Properties predicted by machine learning for materials that may not exist.

When the β-(AlₓGa₁₋ₓ)₂O₃ (x = 0.375)/β-AlₓIn₁₋ₓGaO₃ (x = 0.75) interface (substrate: β-In₀.₅Ga₁.₅O₃(010)) is calculated with an ML model of a dielectric-dependent hybrid + spin-orbit coupling (remark: this method failed a lab check), the valence band discontinuity ΔEv (positive if higher in the first layer) is 0.03 eV.